These calculated values have been blurred a little, so none is exact

The H-F pair (H_i–F_O) in bromellite (BeO) was studied in approximate DFT-HSE06, where its (2-/0) thermodynamic transition level above the valence band edge equals 8.76 eV. The O-S pair (O_i–S_O) in low quartz (SiO2) was studied in approximate DFT-HSE06 (remark: S_O–O_i(+2) has rearranged away from the named sites; the host may rearrange around S_O–O_i(+2)), where its pairing energy (S_O^{+} + O_i^{+} ⇌ (S_O-O_i)^{2+}, isolated defects minus complex) equals 3.52 eV. C on Si's site next to C on Si's site in diamond cubic Si [Fd-3m] was studied in approximate DFT-HSE06, where its (2-/-) thermodynamic transition level above the valence band edge equals 0.78 eV. The Si-Ba pair (Si_Hf–Ba_Hf) in monoclinic HfO2 [P2_1/c] was studied in approximate DFT-HSE06 (remark: the host may rearrange around Ba_Hf–Si_Hf(+1); a lower state of Ba_Hf–Si_Hf(+1) may be missing; the host may rearrange around Ba_Hf(+1); a lower state of Ba_Hf(+1) may be missing), where its pairing energy (Ba_Hf^{+} + Si_Hf^{0} ⇌ (Ba_Hf-Si_Hf)^{+}, isolated defects minus complex) equals 2.12 eV. Mo migration by the interstitial mechanism in Al2O3 [R-3c] (corundum, charge +2, unpaired electrons: 2) was studied in approximate DFT-r2SCAN (remark: 1 of the search's elastic bands or relaxations gave no result, which could hide a lower path), where its migration energy (Em) parallel to [0 0 1] equals 3.5 eV. Ca on Al's site next to a vacancy of Al in wurtzite AlN [P63mc] was studied in approximate DFT-HSE06 (remark: the host may rearrange around Ca_Al–v_Al(-1); Ca_Al–v_Al can rearrange into a lower defect), where its (2-/-) thermodynamic transition level below the conduction band edge equals 2.78 eV. Within approximate DFT-r2SCAN, As migration by the interstitial mechanism in HfZrO4 [Pc] (ordered ferroelectric, charge -1) is found to have a migration energy (Em) parallel to [0 0 1] of 0.77 eV. The N-B pair (N_C–B_Si) in 4H-SiC was studied in approximate DFT-HSE06, where its pairing energy (B_Si^{-} + N_C^{+} ⇌ (B_Si-N_C)^{0}, isolated defects minus complex) equals 1.37 eV. Within approximate DFT-HSE06, the Li-Na pair (Li_i–Na_Zn) in wurtzite ZnO [P6_3mc] (remark: a level of Na_Zn may be missing) is found to have a pairing energy (Na_Zn^{-} + Li_i^{+} ⇌ (Na_Zn-Li_i)^{0}, isolated defects minus complex) of 0.47 eV. C on O's site next to Ge on In's site in bixbyite In2O3 [Ia-3] was studied in approximate DFT-HSE06 (remark: the host may rearrange around C_O–Ge_In(+7); C_O–Ge_In(+7) may not be converged; the host may rearrange around C_O–Ge_In(+5); C_O–Ge_In(+5) may not be converged), where its (5+/7+) thermodynamic transition level above the valence band edge equals 0.9 eV. Within approximate DFT-HSE06, the vacancy-O pair (V_Ca–O_F) in CaF2 [Fm-3m] (remark: O_F–v_Ca(+1) can rearrange into a lower defect; the host may rearrange around O_F–v_Ca(+1); O_F–v_Ca can rearrange into a lower defect; the host may rearrange around O_F(+1); the host may rearrange around v_Ca(0)) is found to have a pairing energy (O_F^{+} + V_Ca^{0} ⇌ (O_F-V_Ca)^{+}, isolated defects minus complex) of 3.32 eV. Within approximate DFT-HSE06, the K-K pair (K_Sn–K_Sn) in alpha-SnO is found to have a pairing energy (n-type limit, EF = Ec, isolated defects minus complex) of -0.39 eV. Within approximate DFT-HSE06, the vacancy-Zn pair (V_N–Zn_Ga) in wurtzite GaN [P6_3mc] is found to have a (0/2+) thermodynamic transition level above the valence band edge of 0.93 eV. Si on Ga's site next to Zn on Ga's site in β-Ga2O3 [C2/m] was studied in approximate DFT-HSE06, where its pairing energy (EF = Ev + Eg/2, isolated defects minus complex) equals 0.72 eV. Within approximate DFT-HSE06, the Te-Be pair (Te_Sb–Be_Ga) in zinc-blende GaSb [F-43m] is found to have a pairing energy (neutral defects, isolated defects minus complex) of 0.63 eV. Ga migration by the vacancy mechanism in TiC [Fm-3m] (rock-salt, on Ti's site, paired with a vacancy of Ti) was studied in approximate DFT-r2SCAN (remark: The search reached its limit of time before it had tried every likely hop, so a lower path is likelier than usual; In r2SCAN the search met a form with two or more host atoms on other elements' sites, 3.9 eV under the path's top; The C atoms round a vacancy of Ti can bond to each other in many ways, of which a search meets only some), where its migration energy (Em) for three-dimensional transport equals 6.91 eV. Within approximate DFT-HSE06, the Zr-N pair (Zr_Sc–N_O) in cubic Sc2O3 [Ia-3] is found to have a (+/2+) thermodynamic transition level above the valence band edge of 1.62 eV. Within approximate DFT-r2SCAN, Ag_i migration in zinc-blende BN (net charge 0, unpaired electrons: 1) is found to have a migration energy (Em) for three-dimensional transport of 2.63 eV. Within approximate DFT-HSE06, Ti vacancy in tetragonal SrTiO3 [I4/mcm] (remark: sensitive to the host's soft mode; the perfect host can distort, which the reference lacks; the host may rearrange around v_Ti(0); v_Ti can rearrange into a lower defect) is found to have a (4-/0) thermodynamic transition level above the valence band edge of 0.71 eV. Within approximate DFT-HSE06, the H-Sb pair (H_i–Sb_Ge) in argutite (GeO2) is found to have a pairing energy (neutral defects, isolated defects minus complex) of -0.72 eV. The vacancy-Si pair (V_Hf–Si_Hf) in zircon-type HfSiO4 was studied in approximate DFT-HSE06, where its pairing energy (Si_Hf^{0} + V_Hf^{0} ⇌ (Si_Hf-V_Hf)^{0}, isolated defects minus complex) equals 2.09 eV. The Si-Mg pair (Si_C–Mg_C) in cubic diamond (C) was studied in approximate DFT-HSE06, where its (-/0) thermodynamic transition level above the valence band edge equals 3.84 eV. The Al-Al pair (Al_Zn–Al_Zn) in ZnGaInO4 [P2/m] (ordered alloy phase) was studied in approximate DFT-HSE06, where its pairing energy (neutral defects, isolated defects minus complex) equals -0.53 eV. Within approximate DFT-HSE06, the Ca-C pair (Ca_Zr–C_O) in m-ZrO2 (remark: the host may rearrange around C_O–Ca_Zr(+1)) is found to have a pairing energy (C_O^{3+} + Ca_Zr^{2-} ⇌ (C_O-Ca_Zr)^{+}, isolated defects minus complex) of 1.69 eV.